LuFe4Si2 in Cmmm by ML-HSE => estimated band gap 0.00 eV
B₇Be₃N₇Te₃ in P1, #1 by ML-HSE06+D3 => estimated band gap 1.89 eV
LaMn₃O₁₂Rh₄ in Im3̄, #204 by ML-HSE => estimated band gap 2.26 eV
Cl₄₅Rb₄Ta₉Tl₆W₆ in P1̄, #2 by ML-GW (G0W0@HSE06) => estimated band gap 2.47 eV
Lu₄Mg₄O₁₃STi₂ in P2₁/c, #14 by ML-HSE => estimated band gap 3.39 eV
Al₂O₁₃Ti₅ in R3, #146 by ML-DD-r2SCANH with spin-orbit coupling => estimated band gap 4.75 eV
BaCs₂Ir₂Se₅ in Fdd2, #43 by ML-HSE => estimated band gap 1.65 eV
I₁₂La₆OsSr in R3̄, #148 by ML-HSE => estimated band gap 0.69 eV
Ge3Ta8SiTe16 in P-1 by ML-HSE => estimated band gap 0.04 eV
Al₇LiN₆O₂ in Cm, #8 by ML-HSE => estimated band gap 5.39 eV
BiSe₄SrY in C2, #5 by ML-HSE => estimated band gap 2.10 eV
C₈H₆ClF₃N₂O₄ in P1̄, #2 by ML-HSE => estimated band gap 4.22 eV
Se₆Si₅ in C2/m, #12 by ML-HSE => estimated band gap 0.73 eV
AlFO₄PRb in P2₁3, #198 by ML-HSEsol => estimated band gap 7.31 eV
Au₄LaRb₃Te₂ in C2, #5 by ML-G0W0@HSE06 with spin-orbit coupling => estimated band gap 1.41 eV
CH5N7O3 in C2/c by ML-HSE => estimated band gap 4.66 eV